Surrogate-model predictions

C2/m TaAs2(20-1) on Im-3m Mo(100) by ML-r²SCAN+rVV10 -> work of separation 3.7 J/m²
bismuth scandate (010)/tricalcium tungstate (10$\bar{1}$) interface by ML-r²SCAN+rVV10 -> work of separation 2 J/m²
LaPd$_3$ (100)/calcium sulfide (100) interface by ML-r²SCAN+rVV10 (remark: this method failed a lab check: work of separation) -> work of separation 1.4 J/m²
vanadium dihydride (110)/molybdenum phosphide (10$\bar{1}$0) interface by ML-r²SCAN+rVV10 -> work of separation 2.7 J/m²